Machine-learning estimates, not calculations

Calculations on a Se–vacancy defect pair (Se$_{Si}$–Vac$_{C}$) in 4H-carborundum with ML-predicted hybrid DFT (HSE06) yield a pairing energy (energy released on pairing) for (Se$_{Si}$–Vac$_{C}$)[2+] from Se$_{Si}$[2+] + Vac$_{C}$[0] of 2.34 eV.
With surrogate hybrid DFT (HSE06), we obtain for a La–Li defect pair (La$_{Al}$–Li$_{Al}$) in aluminium nitride a pairing energy (energy released on pairing) for neutral defects of 0.86 eV.
With ML-hybrid DFT (HSE06), we obtain for a Si–Zn defect pair (Si$_{Al}$–Zn$_{Al}$) in theta-aluminum(III) oxide a pairing energy (energy released on pairing) for p-type limit, E$_{F}$ = E$_{v}$ of -0.3 eV.
Calculations on Mo on Hf's site next to Zr on Hf's site in monoclinic HfO2 (P21/c) with ML-hybrid DFT (HSE06) yield a pairing energy (energy released on pairing) for neutral defects of -0.01 eV.
Calculations on a Li–W defect pair (Li$_{Ga}$–W$_{Ga}$) in gallium mononitride with ML-estimated hybrid DFT (HSE06) yield a pairing energy (energy released on pairing) for (Li$_{Ga}$–W$_{Ga}$)[+] from Li$_{Ga}$[2-] + W$_{Ga}$[3+] of 2.99 eV.
Calculations on Ag on Si's site next to N on Si's site in diamond cubic Si (Fd-3m) with ML-predicted hybrid DFT (HSE06) yield a pairing energy (energy released on pairing) for (Ag$_{Si}$–N$_{Si}$)[-] from Ag$_{Si}$[-] + N$_{Si}$[0] of 2 eV.
Calculations on a K–O defect pair (K$_{Si}$–O$_{i}$) in alpha-quartz silicon(IV) oxide (P3$_{2}$21) with surrogate hybrid DFT (HSE06) yield a pairing energy (energy released on pairing) for (K$_{Si}$–O$_{i}$)[2+] from K$_{Si}$[+] + O$_{i}$[+] of 2.45 eV.
Calculations on Re on Hf's site next to Y on Hf's site in HfZrO4 (Pc) (an ordered alloy) with estimated hybrid DFT (HSE06) yield a pairing energy (energy released on pairing) for (Re$_{Hf}$–Y$_{Hf}$)[4-] from Re$_{Hf}$[3-] + Y$_{Hf}$[-] of -0.3 eV.